KAuCO$_{3}$ (Ibca), Ba$_\text{K}$ by ML-DD-RSH-CAM (remark: further charges may be stable) => acceptor ionization energy (0/1-) 4.44 eV
strontium oxide (Fm$\bar{3}$m), Na$_\text{Sr}$ by ML-r²SCAN with HSE06 band edges (remark: further charges may be stable) => acceptor ionization energy (0/1-) 0.80 eV
Rh2O3(II)-type gallium(III) oxide, N$_\text{O}$ by ML-r²SCAN with HSE06 band edges (remark: further charges may be stable) => acceptor ionization energy (0/1-) 2.25 eV
RbTeO3 (P21/c), Rb vacancy by ML-r²SCAN+rVV10 with HSE06 band edges (remark: further charges may be stable) => acceptor ionization energy (0/1-) 0.80 eV
chalcopyrite BeGeN$_{2}$, Pt$_\text{Ge}$ by ML-HSE06 (remark: further charges may be stable) => acceptor ionization energy (0/1-) 2.68 eV
NaCa$_{2}$LaS$_{4}$ (P2/m), V$_\text{La}$ by ML-r²SCAN+rVV10 with HSE06 band edges (remark: further charges may be stable) => acceptor ionization energy (0/1-) 0.98 eV
CaGe2O5 (Pbam), C on O's site by ML-HSE06 (remark: further charges may be stable) => acceptor ionization energy (0/1-) 3.29 eV
Mn$_{2}$MgSiSe$_{2}$S$_{2}$ (Fmm2), Al$_\text{Si}$ by ML-r²SCAN with HSE06 band edges (remark: further charges may be stable) => acceptor ionization energy (0/1-) 0.60 eV
copper gallium oxide (R$\bar{3}$m), Te$_\text{Cu}$ by ML-HSE06 (remark: further charges may be stable) => acceptor ionization energy (0/1-) 2.21 eV
Ga$_{3}$AlAs$_{4}$ (P$\bar{4}$3m), C$_\text{As}$ by ML-HSE06 (remark: further charges may be stable) => acceptor ionization energy (0/1-) 0.04 eV
Mg$_{6}$Bi$_{3}$Sb (R$\bar{3}$), Pb$_\text{Bi}$ by ML-r²SCAN+rVV10 with HSE06 band edges (remark: further charges may be stable) => acceptor ionization energy (0/1-) 0.03 eV
Ca$_{2}$Ge$_{3}$O$_{8}$ (C2/m), Gd$_\text{Ca}$ by ML-DD-RSH-CAM (remark: further charges may be stable; 4f levels left out) => acceptor ionization energy (0/1-) 6.68 eV
Mg2SiO4 (Cmc21), Al on Si's site by ML-HSE06 (remark: further charges may be stable) => acceptor ionization energy (0/1-) 0.61 eV
barium magnesium disilicate (C2/c), Cl$_\text{O}$ by ML-r²SCAN with HSE06 band edges (remark: further charges may be stable) => acceptor ionization energy (0/1-) 5.09 eV
thallium(III) arsenate (I4$_{1}$/amd), As$_\text{i}$ by ML-HSE06 (remark: further charges may be stable) => acceptor ionization energy (0/1-) 2.56 eV
Sn$_{5}$Ge$_{5}$S$_{12}$ (P3), V$_\text{Sn}$ by ML-r²SCAN+rVV10 with HSE06 band edges (remark: further charges may be stable) => acceptor ionization energy (0/1-) 0.20 eV
AgCuCdSiSe$_{4}$ (I$\bar{4}$), Ni$_\text{Si}$ by ML-DD-RSH-CAM (remark: further charges may be stable) => acceptor ionization energy (0/1-) 0.51 eV
STe$_{2}$F$_{12}$ (P$\bar{1}$), V$_\text{F}$ by ML-r²SCAN+rVV10 with HSE06 band edges (remark: further charges may be stable) => acceptor ionization energy (0/1-) 4.13 eV
Sr$_{5}$Ge$_{2}$N$_{6}$ (C2/c), Li$_\text{Sr}$ by ML-HSE06 (remark: further charges may be stable) => acceptor ionization energy (0/1-) 0.43 eV
BeSiAsP (I2$_{1}$2$_{1}$2$_{1}$), V$_\text{P}$ by ML-r²SCAN with HSE06 band edges (remark: further charges may be stable) => acceptor ionization energy (0/1-) 1.43 eV
BaInSiH (P3m1), V$_\text{H}$ by ML-r²SCAN with HSE06 band edges (remark: further charges may be stable) => acceptor ionization energy (0/1-) 0.78 eV
Na$_{2}$LiAlF$_{6}$ (P2$_{1}$/c), N$_\text{Al}$ by ML-DD-RSH-CAM (remark: further charges may be stable) => acceptor ionization energy (0/1-) 7.91 eV
MgSiAsP (I2$_{1}$2$_{1}$2$_{1}$), As$_\text{Si}$ by ML-r²SCAN with HSE06 band edges (remark: further charges may be stable) => acceptor ionization energy (0/1-) 1.76 eV
Sr(SnON)2 (#15), N-on-Sn antisite by ML-r²SCAN with HSE06 band edges (remark: further charges may be stable) => acceptor ionization energy (0/1-) 2.04 eV
C$_{4}$H$_{6}$N$_{6}$O$_{5}$ (P2$_{1}$), Si$_\text{C}$ by ML-HSE06 (remark: further charges may be stable) => acceptor ionization energy (0/1-) 3.40 eV
silver ferrite (R$\bar{3}$m), Ni$_\text{Fe}$ by ML-r²SCAN with HSE06 band edges (remark: further charges may be stable) => acceptor ionization energy (0/1-) 1.05 eV
HgCdO$_{2}$ (R$\bar{3}$m), N$_\text{O}$ by ML-r²SCAN with HSE06 band edges (remark: further charges may be stable) => acceptor ionization energy (0/1-) 1.62 eV
C$_{18}$H$_{14}$N$_{4}$ (P$\bar{1}$), B$_\text{C}$ by ML-HSE06 (remark: further charges may be stable) => acceptor ionization energy (0/1-) 1.89 eV
CdAlAsSe (R3m), V$_\text{As}$ by ML-HSE06 (remark: further charges may be stable) => acceptor ionization energy (0/1-) 1.47 eV
Cu$_{2}$Al$_{2}$TeS$_{3}$ (C2), Mg$_\text{Al}$ by ML-HSE06 (remark: further charges may be stable) => acceptor ionization energy (0/1-) 0.12 eV
Zn$_{2}$SeS (R3m), P$_\text{Se}$ by ML-HSE06 (remark: further charges may be stable) => acceptor ionization energy (0/1-) 0.49 eV